These calculated values have been blurred a little, so none is exact

When the 1NN complex of Y on the Hf sublattice with Nb occupying one Hf site in monoclinic HfO2 is calculated with approximate HSE06, the 0/-1 level relative to the VBM is 4.32 eV.
We ran approximate HSE06 on As on N's site next to Mg on Ga's site in wurtzite GaN (remark: As_N–Mg_Ga can rearrange into a lower defect) and found that its transition level above valence band (0/-1) is 1.43 eV.